# Predictions of a model fitted to DFT for known or invented materials (not calculations)

When monolayer PdS2 on Sb(01-12) is calculated with ML-r2SCAN+rVV10, the unrelaxed work of separation W_sep is 0.36 J m⁻².
We ran ML-r2SCAN+rVV10 on monolayer MoSi2N4 on 1T-TaS2 and found that its unrelaxed work of separation W_sep is 0.31 J m⁻².
We ran ML-r2SCAN+rVV10 on 1L-SnS2 supported on AuAl2(111) and found that its unrelaxed work of separation W_sep is 3.06 J m⁻².
We ran ML-r2SCAN+rVV10 on 1L-MoSi2N4 supported on NiTe2 and found that its unrelaxed work of separation W_sep is 0.29 J m⁻².
We ran ML-r2SCAN+rVV10 on 1L-ZrNCl supported on ZrTe2 and found that its unrelaxed work of separation W_sep is 0.21 J m⁻².
When 1L-MoTe2 supported on PdBi2 is calculated with ML-r2SCAN+rVV10, the unrelaxed work of separation W_sep is 0.35 J m⁻².
We ran ML-r2SCAN+rVV10 on 1L-InSe supported on Ti2CCl2 and found that its unrelaxed work of separation W_sep is 0.22 J m⁻².
When 1L-WSe2 supported on Sb(0001) is calculated with ML-r2SCAN+rVV10, the unrelaxed work of separation W_sep is 0.26 J m⁻².
When 1L-PtTe2 supported on Td-MoTe2 is calculated with ML-r2SCAN+rVV10, the unrelaxed work of separation W_sep is 0.28 J m⁻².
We ran ML-r2SCAN+rVV10 on monolayer ZrS2 on Pd(110) and found that its unrelaxed work of separation W_sep is 1.80 J m⁻².
We ran ML-r2SCAN+rVV10 on 1L-PtS2 supported on Sb(0001) and found that its unrelaxed work of separation W_sep is 0.26 J m⁻².
When 1L-TiS3 supported on Nb2CS2 is calculated with ML-r2SCAN+rVV10, the unrelaxed work of separation W_sep is 0.31 J m⁻².
We ran ML-r2SCAN+rVV10 on 1L-MoSSe (Se side down) supported on VTe2 and found that its unrelaxed work of separation W_sep is 0.30 J m⁻².
We ran ML-r2SCAN+rVV10 on 1L-ZrNCl supported on Ru(0001) and found that its unrelaxed work of separation W_sep is 0.48 J m⁻².
We ran ML-r2SCAN+rVV10 on 1L-SnSe supported on IrO2(110) and found that its unrelaxed work of separation W_sep is 2.49 J m⁻².
We ran ML-r2SCAN+rVV10 on 1L-ZrS2 supported on Sn(100) and found that its unrelaxed work of separation W_sep is 0.47 J m⁻².
When 1L-Bi2Te3 supported on Bi(01-12) is calculated with ML-r2SCAN+rVV10, the unrelaxed work of separation W_sep is 0.35 J m⁻².
When 1L-α-In2Se3 (tetrahedral In down) supported on 1T-TaSe2 is calculated with ML-r2SCAN+rVV10, the unrelaxed work of separation W_sep is 0.25 J m⁻².
We ran ML-r2SCAN+rVV10 on 1L-SnSe supported on Pb(100) and found that its unrelaxed work of separation W_sep is 0.48 J m⁻².
We ran ML-r2SCAN+rVV10 on 1L-WSi2N4 supported on Re(10-10) and found that its unrelaxed work of separation W_sep is 0.52 J m⁻².
When 1L-ZrNCl supported on Pd(100) is calculated with ML-r2SCAN+rVV10, the unrelaxed work of separation W_sep is 0.57 J m⁻².
We ran ML-r2SCAN+rVV10 on 1L-PtSe2 supported on Sn(100) and found that its unrelaxed work of separation W_sep is 0.49 J m⁻².
We ran ML-r2SCAN+rVV10 on monolayer ZrNCl on Zn(0001) and found that its unrelaxed work of separation W_sep is 0.31 J m⁻².
When 1L-ZrS3 supported on Ag(100) is calculated with ML-r2SCAN+rVV10, the unrelaxed work of separation W_sep is 0.77 J m⁻².